Estimated by a model fitted to DFT

ML-predicted r2SCAN+rVV10 gives W(110) in contact with CoSi₂(111) (remark: this method has passed no lab check, and failed one on pairs that react) a work of separation of 4.47 J m-2.
ML-predicted r2SCAN+rVV10 gives I4/mmm Gd2BiO2(001) on Pm-3m MgAu(111) a work of separation of 2.04 J m-2.
ML-predicted r2SCAN+rVV10 gives cubic ScS(100) covered by TiSi₂(021) [Cmcm] a work of separation of 1.44 J m-2.
ML-predicted r2SCAN+rVV10 gives cubic RuSi(110) covered by cubic ScPt(110) (remark: this method failed a lab check: work of separation) a work of separation of 3.68 J m-2.